Machine-learning estimates, not calculations

{"formula": "P63/mcm Ti5Si3(10-10) on Pmmn Cu3Al(100)", "xc": "ML-estimated r²SCAN+rVV10", "work of separation [J/m²]": 3.4}
{"formula": "Pm-3n Nb3Te(111)/Fm-3m CaF2(111) interface", "xc": "ML-estimated r²SCAN+rVV10", "remark": "this method failed a lab check: work of separation", "work of separation [J/m²]": 0.9}
{"formula": "I4/mmm Ba4As2O(101) on R-3m B(10-11)", "xc": "ML-estimated r²SCAN+rVV10", "work of separation [J/m²]": 1.7}
{"formula": "P63/mcm Y5Si3(10-10)/Fm-3m KCl(100) interface", "xc": "ML-estimated r²SCAN+rVV10", "remark": "this method failed a lab check: work of separation", "work of separation [J/m²]": 0.6}
{"formula": "Cmcm VB(111) on Pnma Fe3C(010)", "xc": "ML-estimated r²SCAN+rVV10", "work of separation [J/m²]": 5.4}
{"formula": "Fm-3m Ag(110)/Pm-3m ScPt3(111) interface", "xc": "ML-estimated r²SCAN+rVV10", "work of separation [J/m²]": 2.5}
{"formula": "R-3 ZnPdF6(01-12)/Cmc21 Si2N2O(100) interface", "xc": "ML-estimated r²SCAN+rVV10", "work of separation [J/m²]": 2.7}
{"formula": "R-3m CaCN2(01-12)/P42/mnm ZnSb2O6(101) interface", "xc": "ML-estimated r²SCAN+rVV10", "work of separation [J/m²]": 1.1}
{"formula": "P63/mmc Ti2AlC(0001) on P4/mmm NbIr(100)", "xc": "ML-estimated r²SCAN+rVV10", "work of separation [J/m²]": 5.4}
{"formula": "Pm-3m NiAl(110)/Fm-3m VH2(111) interface", "xc": "ML-estimated r²SCAN+rVV10", "work of separation [J/m²]": 2.3}
{"formula": "P42/nmc HfO2(101) on R3m Sb2TeSe2(0001)", "xc": "ML-estimated r²SCAN+rVV10", "work of separation [J/m²]": 0.3}
{"formula": "P4/nmm BaHfN2(001)/P-3m1 CaMg2Bi2(0001) interface", "xc": "ML-estimated r²SCAN+rVV10", "work of separation [J/m²]": 0.9}
{"formula": "film of Ru(0001) on PtSi(210)", "xc": "ML-estimated r²SCAN+rVV10", "remark": "this method has passed no lab check, and failed one on pairs that react", "work of separation [J/m²]": 3.3}
{"formula": "Pnma Cr3C2(001) on Fm-3m K2SiF6(111)", "xc": "ML-estimated r²SCAN+rVV10", "remark": "this method failed a lab check: work of separation", "work of separation [J/m²]": 0.3}
{"formula": "I23 Bi12SiO20(100) on Pnma SrGd2O4(001)", "xc": "ML-estimated r²SCAN+rVV10", "work of separation [J/m²]": 1.3}
{"formula": "Pnma Pt2Ge3(100)/P3121 BeF2(10-11) interface", "xc": "ML-estimated r²SCAN+rVV10", "remark": "this method failed a lab check: work of separation", "work of separation [J/m²]": 0.6}
{"formula": "Pm-3n W(100)/I4/mcm W5Si3(100) interface", "xc": "ML-estimated r²SCAN+rVV10", "work of separation [J/m²]": 4.3}
{"formula": "Al(111) on ZrC(001) (rock salt structure)", "xc": "ML-estimated r²SCAN+rVV10", "remark": "this method has passed no lab check, and failed one on pairs that react", "work of separation [J/m²]": 2.2}
{"formula": "Ibam V6Si5(011) on Fm-3m AcH2(111)", "xc": "ML-estimated r²SCAN+rVV10", "work of separation [J/m²]": 1.8}
{"formula": "Cmcm CrB(111)/C2/m In2Ge2O7(110) interface", "xc": "ML-estimated r²SCAN+rVV10", "remark": "this method failed a lab check: work of separation", "work of separation [J/m²]": 1.6}
{"formula": "P63/mmc Zn(0001)/Pnnm CuSe2(101) interface", "xc": "ML-estimated r²SCAN+rVV10", "work of separation [J/m²]": 0.8}
{"formula": "P42/mnm MgH2(101) on P-4m2 Si3Ge(210) [diamond structure (310)]", "xc": "ML-estimated r²SCAN+rVV10", "work of separation [J/m²]": 1.2}
{"formula": "P4/mmm BaNb4O6(100)/P4/mmm SrNb4O6(001) interface", "xc": "ML-estimated r²SCAN+rVV10", "work of separation [J/m²]": 3.1}
{"formula": "Im-3m Nb(110)/Cmcm LaRh(001) interface", "xc": "ML-estimated r²SCAN+rVV10", "work of separation [J/m²]": 2.9}